A fitted model's guesses.

| compound | space group | theory | remark | result |
|---|---|---|---|---|
| amorphous Al49Fe28Hf23 oxide | - | ML-r²SCAN+rVV10 | a learned potential made the glass | Young modulus 137 GPa |
| rhombohedral Rb₂ThInBr₆ | R3, #146 | ML-r²SCAN+U | - | estimated electronic band gap 2.77 eV |
| Lu5CN4 | P4/nmm | ML-r²SCAN, quasi-harmonic to first order | - | average linear CTE at 300 K (r2SCAN) 7.8 ppm/°C |
| orthorhombic Rh₈NP₂ | Immm, #71 | ML-r2SCAN meta-GGA | - | heat of formation -0.36 eV per atom |